* junction between PbHf₀.₇₅Sn₀.₂₅O₃ and LaAl₀.₅Y₀.₅O₃, strained to LaScO₃ (001): an ML model of a dielectric-dependent hybrid with spin–orbit coupling (remark: this method failed a lab check) Ec(second layer) - Ec(first layer) 2.61 eV